Formula & Space group & System & Theory & Remark & Result \\
\hline
amorphous Ag-S-Si (45 at.% S and 6 at.% Si, balance Ag) & - & - & ML-r²SCAN+rVV10 & a learned potential made the glass & Young's modulus E 39 GPa \\
a-SiO$_2$–CdTa interface & - & - & ML-r2SCAN meta-GGA & a learned potential made the glass; this method failed a lab check & gate electrode EWF 3.8 eV \\
Ca$_2$Ta$_5$C$_6$ & R$\bar{3}$m & - & ML-DFT (PBEsol) & - & shear modulus μ 106 GPa \\
K5V3O10 & P41212 & - & ML-r2SCAN meta-GGA & - & conduction-band effective mass 18 m_e \\
amorphous phosphorus titanium oxide (Ti/(P+Ti) = 0.37) & - & - & ML-r²SCAN+rVV10 & a learned potential made the glass & ΔE$_{form}$ -2.7 eV per atom \\
hexagonal Ti$_3$AlC$_2$(0001) grown on cubic Si(110) & - & - & ML-r²SCAN+rVV10 & this method failed a lab check & W$_{sep}$ 4.0 J m-2 \\
AlAs & P63mc & (11-20) surface & ML-DFT-LDA & - & E$_{vac}$ − E$_{VBM}$ 5.6 eV \\
SrLuCuS$_3$ & Cmcm & S vacancy defect, optimal growth conditions for forming the defect & ML-r²SCAN+rVV10 with HSE06 band edges & further charges may be stable & energy of defect formation with the Fermi level at the gap centre 2.7 eV \\
Co$_2$MnSn & P4/mmm & - & ML-r2SCAN meta-GGA & - & resistivity ρ at 300 K 15 uOhm cm \\
Rb$_2$Pd$_2$S$_3$ & P2$_1$ & - & ML-HSE06 hybrid DFT & - & predicted E$_{gap}$ 2.1 eV \\
La$_2$Cr$_2$O$_9$ & P$\bar{1}$ & La diffusion via vacancies, ion charge: 3, path: the easiest & ML-r²SCAN on a learned potential's paths & - & activation barrier for hopping 2.4 eV \\
MgPdSn$_4$ & I4/mcm & - & ML-DFT (PBEsol) & - & shear modulus μ 19 GPa \\